Properties predicted by machine learning for known or invented materials (not simulated directly).

La3CoAl2O9 [P-3m1], temperature: 300 by ML-DFT (r2SCAN) => Tr(κL)/3 of the isotopically pure material at 300 K (BTE, r2SCAN functional) 9.1 W m⁻¹ K⁻¹